K4O(SO4) (space group Cmc2_1, orthorhombic), (010) facet
functional: ML-r²SCAN+rVV10
E_vac − E_VBM: 2.7 eV

LaAl0.25Y0.75O3–Sr0.5Ca0.5HfO3 heterointerface, pseudomorphic on SrZr0.5Ti0.5O3(001)
functional: an ML model of a dielectric-dependent hybrid with spin–orbit coupling
remark: this method failed a lab check
conduction-band edge of the second layer above that of the first layer: -0.8 eV

interface between amorphous Mg0.6Ho0.4O1.2 and GaAs
functional: ML-r²SCAN with hybrid band edges
remark: a learned potential made the glass; this method failed a lab check; 4f levels left out
CBO (insulator relative to the semiconductor): 1.7 eV

MnPt5Bi(102) slab (space group P4/mmm, tetragonal)
functional: ML-r²SCAN
vacuum work function: 4.8 eV

Ba3Cd2Bi4(10-1) slab (space group C2/m, monoclinic)
functional: ML-r²SCAN+rVV10
vacuum work function: 3.5 eV

In2TeSe2 (space group P321), (0001) surface
functional: ML-r²SCAN+rVV10
surface formation energy: 0.2 J m⁻²

amorphous silicon lanthanum titanium boron oxide (Si0.74La0.11Ti0.11B0.04O1.925)
functional: ML-r²SCAN+rVV10
remark: a learned potential made the glass
elastic modulus: 62 GPa

Ca2MgRhSb (space group Cc)
functional: ML-r²SCAN+rVV10
formation energy per atom: -0.7 eV/atom

Ti7WFe6(11-20) slab (space group R-3, rhombohedral)
functional: ML-r²SCAN
vacuum work function: 4.2 eV

Mg2PtTe(01-15) slab (space group R-3m, rhombohedral)
functional: ML-r²SCAN
vacuum work function: 4.0 eV

MnPd14Pt (space group Amm2, orthorhombic)
functional: ML-r²SCAN
estimated electronic band gap: 0.0 eV

Ti3Nb2B6(010) slab (space group Cmmm, orthorhombic)
functional: ML-r²SCAN
r²SCAN ΔE_ads(H): -1.1 eV

Sc6U4Mn5Ga15 (space group Fmmm, orthorhombic)
functional: ML-r²SCAN
formation energy per atom: -0.5 eV/atom

O5Cu2 (space group Ibam), Cu and O on each other's sites, charge: 0
functional: ML-r²SCAN
site-exchange energy for two neighboring atoms: 1.7 eV

Mo2Ir3As2 (space group R3m)
functional: ML-HSE
estimated electronic band gap: 0.0 eV

FeAs2(010) (Pnnm) deposited on CaB7(001) (Imma)
functional: ML-r²SCAN+rVV10
remark: this method failed a lab check
separation work: 2.2 J m⁻²

Bi2GeS4(0001) slab (space group R-3m, rhombohedral)
functional: ML-r²SCAN
surface formation energy: 0.0 J m⁻²

Li2AcInSe4 (space group Ama2, orthorhombic)
functional: ML-r²SCAN
remark: without LO-TO splitting
highest Γ-point phonon frequency: 341 cm⁻¹

HfLu electrode on amorphous ZrO2
functional: ML-r²SCAN
remark: a learned potential made the glass
rigid work of separation: 4.6 J m⁻²

HgMgS (Hg fraction 0.3125)–In0.5Ga0.5As0.1875P0.8125 heterointerface, pseudomorphic on GaAs(001)
functional: ML-HSE06 with spin–orbit coupling
remark: this method failed a lab check
valence-band edge of the first layer above that of the second layer: -1.3 eV

a-Se-As-Ge (25 at.% As and 16 at.% Ge, balance Se)
functional: ML-r²SCAN
remark: a learned potential made the glass
ε(0): 10

amorphous tantalum niobium aluminum oxide (Ta0.57Nb0.27Al0.16O2.34)
functional: ML-r²SCAN+rVV10
remark: a learned potential made the glass
formation energy: -3.0 eV/atom

BaMgGeO4 (space group P6_3, hexagonal)
functional: ML-r²SCAN
hole mass: 8 m_0

BiRu6P4 (space group P-6m2, hexagonal)
functional: ML-r²SCAN
free-carrier plasma frequency: 3.0 eV